At the ML-r2SCAN meta-GGA level, ErMn4B (erbium manganese boride) (P6/mmm) (remark: 4f moments left out) shows a logarithmic volume derivative of the magnetic moment of 1.01.
According to ML-r2SCAN meta-GGA, Ti2VPtIr2Al2 (P-4m2) has a logarithmic volume derivative of the magnetic moment of 0.91.
At the ML-r2SCAN meta-GGA level, Nb2V2Ni9O18F2 (C2/c) shows a logarithmic volume derivative of the magnetic moment of 0.08.
At the ML-r2SCAN meta-GGA level, Cr28Sb4S5Br15 (Cmcm) shows a logarithmic volume derivative of the magnetic moment of 0.30.
According to ML-r2SCAN meta-GGA, intermetallic Hf2Cu2Ga3 (I4/mmm) has a logarithmic volume derivative of the magnetic moment of 0.73.
According to ML-r2SCAN meta-GGA, CoMo2Se4 (cobalt molybdenum selenide) (C2/c) has a logarithmic volume derivative of the magnetic moment of 0.57.
At the ML-r2SCAN+rVV10 level, intermetallic Ca2NiRh (R3m) shows a logarithmic volume derivative of the magnetic moment of 0.75.
At the ML-r2SCAN+U level, Cr5GaNi4O20 (R-3) shows a logarithmic volume derivative of the magnetic moment of 0.21.
At the ML-r2SCAN meta-GGA level, intermetallic La2Rh3Ir (F222) shows a logarithmic volume derivative of the magnetic moment of 5.68.
According to ML-r2SCAN meta-GGA, intermetallic Y2CoAl3Ga4 (P-4m2) has a logarithmic volume derivative of the magnetic moment of 2.36.
According to ML-r2SCAN+U, BaZnVF7 (P21/c) has a logarithmic volume derivative of the magnetic moment of 0.02.
At the ML-r2SCAN meta-GGA level, intermetallic HfV3Mn4 (P-6m2) shows a logarithmic volume derivative of the magnetic moment of 1.87.
According to ML-r2SCAN+U, Ni2GeVO6 (P-1) has a logarithmic volume derivative of the magnetic moment of 0.22.
According to ML-r2SCAN meta-GGA, HfZn14Ni7IrPb (I4/mmm) has a logarithmic volume derivative of the magnetic moment of 4.20.
At the ML-r2SCAN+U level, VNi8H8Ir7O24 (P1) shows a logarithmic volume derivative of the magnetic moment of 0.32.
At the ML-r2SCAN+U level, Sr3FeMoO7 (strontium iron molybdenum oxide) (I4mm) shows a logarithmic volume derivative of the magnetic moment of 0.16.
According to ML-r2SCAN meta-GGA, Sc3Mn4AlCo8Rh2 (P1) has a logarithmic volume derivative of the magnetic moment of 0.75.
According to ML-r2SCAN meta-GGA, intermetallic Fe7SnAl4 (P-3m1) has a logarithmic volume derivative of the magnetic moment of 0.88.
At the ML-r2SCAN+U level, FeCoIrO6 (iron cobalt iridium oxide) (P-31c) shows a logarithmic volume derivative of the magnetic moment of 0.42.
At the ML-r2SCAN+U level, CuNiTeO6 (P42nm) shows a logarithmic volume derivative of the magnetic moment of 0.77.
According to ML-r2SCAN meta-GGA, Ti2V2Cr7GeC4 (P1) has a logarithmic volume derivative of the magnetic moment of 4.48.
According to ML-r2SCAN+rVV10, Ti3Cu4SnO12 (titanium copper tin oxide) (C2/m) has a logarithmic volume derivative of the magnetic moment of 0.17.
According to ML-r2SCAN meta-GGA, YVAs (yttrium vanadium arsenide) (I4/mmm) has a logarithmic volume derivative of the magnetic moment of 2.10.
According to ML-r2SCAN+U, BaV3O8 (barium vanadium oxide) (C2/m) has a logarithmic volume derivative of the magnetic moment of 0.10.
At the ML-r2SCAN meta-GGA level, TaCo2Ge (P4/mmm) shows a logarithmic volume derivative of the magnetic moment of 2.30.
According to ML-r2SCAN meta-GGA, GdRu12B6 (R-3m) has a logarithmic volume derivative of the magnetic moment of 0.48.
According to ML-r2SCAN meta-GGA, Sr2Ag2NiO2Se2 (I4/mmm) has a logarithmic volume derivative of the magnetic moment of 0.18.
According to ML-r2SCAN meta-GGA, LiMg2OsO6 (lithium magnesium osmium oxide) (Fm-3m) has a logarithmic volume derivative of the magnetic moment of 0.29.
At the ML-r2SCAN meta-GGA level, intermetallic NiPd6Zn (P4/mmm) shows a logarithmic volume derivative of the magnetic moment of 0.96.
According to ML-r2SCAN meta-GGA, Sc2CuGe2 (scandium copper germanide) (C2/m) has a logarithmic volume derivative of the magnetic moment of 0.42.
At the ML-r2SCAN+rVV10 level, C14H22Cu3O16Se2 (P-1) shows a logarithmic volume derivative of the magnetic moment of 0.01.